About these data: all values are estimated by a machine-learned model of the named method and are neither calculated nor measured. Some random noise has been added.

Evaluating the binding energy (drop in energy from two distant neutral defects to one neutral pair) for a complex of H on the Se sublattice and Pd at a site normally held by Mo at nearest-neighbour separation in monolayer MoSe2 with ML-estimated HSE06 gives 2.0 eV.
In this work, the complex binding energy (sum of the two neutral formation energies minus that of the neutral pair) for an interstitial Mn atom adjacent to an extra Sc atom between lattice sites in bixbyite Sc2O3 at the ML-estimated HSE06 level is about -0.5 eV.
Turning to an interstitial W atom in the interfacial region of VGe2/Si(111) (remark: an idealized interface), the ML-estimated r2SCAN interface segregation energy (lowest-energy interface site minus semiconductor bulk site) amounts to -2.2 eV.
The entry for one Zr atom in place of a host Cu atom next to Nb at a site normally held by Cu in Cu2O (Pn-3m) records the ML-estimated HSE06 pair dissociation energy (energy needed to split the neutral pair into isolated neutral defects) as 2.22 eV.
Here the binding energy (neutral pair relative to its separate neutral parts, positive if bound) for substitutional N on the P site paired with a single Ni atom replacing In at nearest-neighbour distance in zinc-blende InP is given by ML-estimated HSE06 as -0.1 eV.
Result for a complex of an interstitial Ti atom and one Li atom in an interstitial position at nearest-neighbour separation in WS2 (P63/mmc), ML-estimated HSE06 level, pair binding strength (energy by which the neutral pair lies below its separate neutral constituents): about 0.9 eV.
Method: ML-estimated r2SCAN; property: interfacial work of separation (both surfaces relaxed, impurity retained by the one that binds it more strongly); structure: Pt(001) in contact with Pd-ended PdCoO2(0001) (delafossite structure) across an interface containing an amount of O equivalent to 0.82 ML (remark: not checked against measurements); value: 2.1 J/m2.
The ML-estimated r2SCAN+rVV10 result for the separation energy per unit area (after relaxation, impurity kept on the side that minimizes the energy) of Cu(001)/Mo2C(111) (ζ-Fe2N structure) with Cl impurities at 1.2e15 cm⁻² between film and substrate (remark: this method has passed no lab check, and failed one on pairs that react) is about 1.90 J/m².
Here the separation energy per unit area (after relaxation, impurity kept on the side that minimizes the energy) for W(110) in contact with TaN(001) (rock salt structure) across an interface containing Mn at an areal density of 10.4 nm^-2 (remark: this method has passed no lab check, and failed one on pairs that react) is given by ML-estimated r2SCAN+rVV10 as 4.5 J/m².
ML-estimated r2SCAN puts the relaxed work of separation (cost per unit area of detaching the film, with the impurity on the more favourable face) for Ni(001) in contact with delafossite-type PdCoO2(01-12) across an interface containing C at a coverage of 0.45 ML (remark: not checked against measurements) at 1.1 J/m².
